formula, functional, remark, result
Si23.7Ta7.1La1.6O67.6 glass, ML-DFT (r2SCAN), a learned potential made the glass, formation energy -2.97 eV/atom
CaHfO3/NaSbO3 heterojunction on a (001) GdScO3 substrate, an ML model of a dielectric-dependent hybrid+SOC, this method failed a lab check, hole barrier from the first layer into the second 0.37 eV